Ba3DyRhO6 (space group R-3c)
functional: ML-HSE06
electronic permittivity: 4.3

Gd2BeB2O7 (space group P-1)
functional: ML-r²SCAN
electronic permittivity: 3.6

Ba2Sr2SiO6 (space group P-1)
functional: ML-HSE06
electronic permittivity: 3.2

GaPSe (space group Pnma)
functional: ML-r²SCAN
electronic permittivity by r2SCAN: 7.5

Ba3CaP2N6 (space group P-3m1)
functional: ML-HSE06
electronic permittivity: 4.4

Y2Bi4O9 (space group Cm)
functional: ML-HSE06
electronic permittivity: 5.0

Ba2CdWO6 (space group I4/m)
functional: ML-r²SCAN
electronic permittivity: 4.5

ordered Zn0.25Cd0.75Se (space group P-43m)
functional: ML-r²SCAN
electronic permittivity by r2SCAN: 6.5